Read every value below as a machine-learned estimate of what the stated method would give, not as a calculation or measurement. Some random noise has been added.

At the estimated HSE06 level, the capture energy (drop in energy on adding one neutral interstitial to the neutral cluster) for the defect in Si (Fd-3m) made by adding the Na_i defect to a vacancy with four In on neighbouring lattice sites is 0.8 eV.
Entry for SiGe (F-43m) with interstitial Fe sitting right next to Ba occupying one Ge site: estimated HSE06 neutral complex binding energy = 2.2 eV.
With the estimated r2SCAN+rVV10 functional, the work of separation (relaxed separated slabs minus the joined interface, per unit area, with the impurity on its preferred side) for the Os(0001)/PtCoO2(01-12) (delafossite structure) junction incorporating S at a dose of 1.3e15 cm^-2 (remark: this method has passed no lab check, and failed one on pairs that react) works out to 0.8 J/m².
Within the estimated r2SCAN approximation, the segregation energy (minimum dopant energy over interface sites minus its energy within the semiconductor) for the PtSn4 (relaxed from COD 1522862)/SiGe(110) interface with one P atom in place of a host Si atom (remark: an idealized interface) takes the value -1.04 eV.
